1. amorphous Tm₀.₆Y₀.₄O₁.₂₉N₀.₁₄/4H-SiC gate stack: ML-r²SCAN with hybrid band edges (remark: a learned potential made the glass; this method failed a lab check; 4f levels left out) conduction band offset (Tm₀.₆Y₀.₄O₁.₂₉N₀.₁₄ relative to 4H-SiC) 0.00 eV